Output of a DFT surrogate for known or invented materials (not simulated directly):

Task: estimate the ML-r2SCAN result for intermetallic Th4SnPdAl2 (space group R-3m).
Answer: interband contribution to ε_2 at 1 eV 44.4